Machine-learning estimates, not calculations

* 4H-CSi, Ba on the C site adjacent to In on the Si site: ML-predicted HSE binding energy (positive if they attract) (Ba_C(+2) + In_Si(0) → Ba_C–In_Si(+2)) 1.49 eV
* beta-Ga2O3 in C2/m, Mn on Ga's site next to interstitial O: surrogate HSE binding energy (positive if they attract) (between neutral defects) 0.52 eV